Formula; Space group; Method; Result
MgAl₂GeN₄; R-3; ML-r²SCAN; bulk modulus 182 GPa
ditantalum carbide; P-3m1; ML-r²SCAN; mean linear thermal expansion at 300 K 4.4 ppm/K